- hexagonal Ir₂FeSc₃Si₃ (P6̄2m): ML-r²SCAN reflectance dip wavelength 511 nm
- tetragonal IrPd₂Y (P4/mmm): ML-r²SCAN imaginary part of the interband dielectric function at 1.25 eV 25.3